Surrogate-model predictions

When TaN-terminated ε-Fe2N-type Ta$_2$N(11$\bar{2}$1) covered by Ta(110) is calculated with ML-estimated r²SCAN+rVV10 (remark: this method has passed no lab check, and failed one on pairs that react), the work of separation is 4.59 J/m².
We ran ML-estimated r²SCAN+rVV10 on B2 SmRh(100) covered by orthorhombic NiSi(011) and found that its work of separation is 4.14 J/m².
When body-centered cubic Nb(110) covered by hexagonal YSi$_2$(10$\bar{1}$1) is calculated with ML-estimated r²SCAN+rVV10, the work of separation is 3.44 J/m².
When orthorhombic IrSi(011) covered by face-centered cubic Au(110) is calculated with ML-estimated r²SCAN+rVV10, the work of separation is 2.34 J/m².
When rock salt-type TiN(001) covered by Zr(0001) is calculated with ML-estimated r²SCAN+rVV10 (remark: this method has passed no lab check, and failed one on pairs that react), the work of separation is 3.25 J/m².
When L12 TmIn$_3$(110) covered by tetragonal FePt(001) is calculated with ML-estimated r²SCAN+rVV10, the work of separation is 2.97 J/m².
When Fm-3m PrH2(111) on I-42d CuInS2(101) is calculated with ML-estimated r²SCAN+rVV10 (remark: this method failed a lab check: work of separation), the work of separation is 1.42 J/m².
We ran ML-estimated r²SCAN+rVV10 on α-Ti$_2$Se(010) covered by trigonal IrGe$_4$(10$\bar{1}$1) and found that its work of separation is 2.46 J/m².
When tetragonal AgAlSe$_2$(110) covered by face-centered cubic Al(100) is calculated with ML-estimated r²SCAN+rVV10 (remark: this method failed a lab check: work of separation), the work of separation is 0.75 J/m².
We ran ML-estimated r²SCAN+rVV10 on trigonal IrGe$_4$(0001) covered by tetragonal MnIr(101) and found that its work of separation is 3.02 J/m².
When cubic K$_2$SiF$_6$(111) covered by tetragonal TiAl(101) is calculated with ML-estimated r²SCAN+rVV10 (remark: this method failed a lab check: work of separation), the work of separation is 0.3 J/m².
When orthorhombic CaSnO$_3$(100) covered by cubic SrN$_2$O$_6$(110) is calculated with ML-estimated r²SCAN+rVV10, the work of separation is 0.87 J/m².
We ran ML-estimated r²SCAN+rVV10 on foordite SnNb$_2$O$_6$(100) covered by rhombohedral RbTmS$_2$(10$\bar{1}$4) and found that its work of separation is 0.42 J/m².
When Zr-terminated orthorhombic perovskite-type SrZrO$_3$(101) covered by Na(110) is calculated with ML-estimated r²SCAN+rVV10 (remark: this method failed a lab check: a work of adhesion's change between two substrates), the work of separation is 0.72 J/m².
We ran ML-estimated r²SCAN+rVV10 on rhombohedral RbErS$_2$(0001) covered by cubic LaH$_2$(111) (remark: this method failed a lab check: work of separation) and found that its work of separation is 0.2 J/m².
When orthorhombic V$_2$B$_3$(111) covered by trigonal TiTe$_2$(0001) is calculated with ML-estimated r²SCAN+rVV10, the work of separation is 0.84 J/m².
We ran ML-estimated r²SCAN+rVV10 on cubic CdTe(110) covered by tetragonal TaTe$_4$(110) (remark: this method failed a lab check: work of separation) and found that its work of separation is 0.23 J/m².
We ran ML-estimated r²SCAN+rVV10 on body-centered cubic W(110) covered by cubic La(100) and found that its work of separation is 3 J/m².
When β-YF3-type YF$_3$(111) covered by Rh(111) is calculated with ML-estimated r²SCAN+rVV10 (remark: this method failed a lab check: a work of adhesion's change between two substrates), the work of separation is 0.68 J/m².
We ran ML-estimated r²SCAN+rVV10 on P3121 IrGe4(10-11) on F-43m GaN(100) (remark: this method failed a lab check: work of separation) and found that its work of separation is 3.42 J/m².
We ran ML-estimated r²SCAN+rVV10 on Pm-3m HoRh(111) on Pm-3m TlBr(110) (remark: this method failed a lab check: work of separation) and found that its work of separation is 1.42 J/m².
When cubic RuS$_2$(100) covered by cubic BaNbO$_3$(100) is calculated with ML-estimated r²SCAN+rVV10 (remark: this method failed a lab check: work of separation), the work of separation is 2.06 J/m².
We ran ML-estimated r²SCAN+rVV10 on orthorhombic NdBO$_3$(101) covered by cubic Sc$_3$InN(100) (remark: this method failed a lab check: work of separation) and found that its work of separation is 1.37 J/m².
We ran ML-estimated r²SCAN+rVV10 on rhombohedral B$_6$As(01$\bar{1}$2) covered by tetragonal BaAu$_2$O$_4$(100) and found that its work of separation is 3.63 J/m².